Values estimated by a neural network for possibly hypothetical materials

crystal & functional & remark & work of separation [J/m²] \\
\hline
Fd-3m TiW(111) [bcc (111)]/P6₃/mmc Hf(0001) interface & ML-r2SCAN+rVV10 & this method failed a lab check & 4.39 \\
Aem2 Ta₃S₂(010)/Fm-3m Co₂FeAl(110) interface, lattice match 2 & ML-r2SCAN+rVV10 & this method failed a lab check & 1.31 \\
F-43m AlSb(100)/P4/nmm WO₃(001) interface & ML-r2SCAN+rVV10 & this method failed a lab check & 1.33 \\
Cmce KO(110)/F-43m GaP(100) interface & ML-r2SCAN+rVV10 & this method failed a lab check & 0.84 \\
R-3m KYS₂(0001)/I4/mcm Ba₃SiO₅(110) interface & ML-r2SCAN+rVV10 & this method failed a lab check & 0.82 \\
Fm-3m CaF₂(111)/Pm-3m CsAu(110) interface & ML-r2SCAN+rVV10 & this method failed a lab check & 0.37 \\
Pnma Sr₃SiO(100)/P-4m2 CdZnTe₂(001) [zincblende (100)] interface & ML-r2SCAN+rVV10 & this method failed a lab check & 1.37 \\
R-3 ZnPtF₆(01-12)/Fd-3m Si(100) interface & ML-r2SCAN+rVV10 & this method failed a lab check & 2.81 \\